Machine-learning estimates, not calculations

[surrogate r2SCAN+rVV10] Fm-3m VN(100) on Cmcm NiB(111): separation work = 1.7 J m⁻²